Estimates for ideal, clean interfaces

orthorhombic LiC(101) with a cubic C(100) overlayer; ML-estimated r2SCAN+rVV10; work of separation 1.13 J/m²
Fd-3m YNi2(100) on Fm-3m Cu(111); ML-estimated r2SCAN+rVV10; work of separation 3.12 J/m²